# A fitted model's guesses (not simulated directly)

ML-DFT-r2SCAN run on WN2 (space group P63/mmc), (10-10) surface, from the bulk band edges finished: electron affinity (EA) = 3.77 eV
ML-DFT-r2SCAN run on Tm6CrSr2S14 (space group P1), (001) surface, from the bulk band edges (remark: 4f levels left out) finished: electron affinity (EA) = 4.74 eV
ML-DFT-HSE06 run on Dy5CoB6O18 (space group P-3), (0001) facet, from the bulk band edges (remark: 4f levels left out) finished: electron affinity (EA) = 3.81 eV
ML-r2SCAN+U run on Rb2NaMnO4 (space group Fddd), (111) surface, from the bulk band edges finished: electron affinity (EA) = 1.52 eV
ML-DFT-HSE06 run on GaAlO3 (space group Pnma), (100) surface, from the bulk band edges finished: electron affinity (EA) = 2.98 eV
ML-DFT-HSE06 run on Ge3As4 (space group P-43m), (110) facet, from the bulk band edges finished: electron affinity (EA) = 4.50 eV
ML-DFT-HSE06 run on BaBiSbPb3O8 (space group P21/m), (110) surface, from the bulk band edges finished: electron affinity (EA) = 2.31 eV
ML-DFT-HSE06 run on BaO3 (space group P-421m), (101) surface, from the bulk band edges finished: electron affinity (EA) = 0.90 eV
ML-DFT-r2SCAN run on Fe2AuTe3 (space group P1), (010) facet, from the bulk band edges finished: electron affinity (EA) = 4.57 eV
ML-DFT-r2SCAN run on Ba4Ru2O9 (space group P21/c), (100) surface, from the bulk band edges finished: electron affinity (EA) = 1.43 eV
ML-r2SCAN+rVV10 run on NiThSb (space group F-43m), (111) facet, from the bulk band edges finished: electron affinity (EA) = 3.45 eV
ML-DFT-HSE06 run on TbMnN2 (space group P3121), (0001) surface, from the bulk band edges (remark: 4f levels left out) finished: electron affinity (EA) = 2.97 eV
ML-DFT-r2SCAN run on SnHfO4 (space group I4_1/amd), (101) facet, from the bulk band edges finished: electron affinity (EA) = 3.58 eV
ML-DFT-HSE06 run on CuNi2Nb2O8 (space group P2_1/c), (011) facet, from the bulk band edges finished: electron affinity (EA) = 4.28 eV
ML-DFT-HSE06 run on C6H8Cl2O4Ca2 (space group P2_1/c), (001) facet, from the bulk band edges finished: electron affinity (EA) = 1.37 eV
ML-DFT-HSE06 run on Mg2S3H3Br (space group P2_1/m), (001) facet, from the bulk band edges finished: electron affinity (EA) = 2.13 eV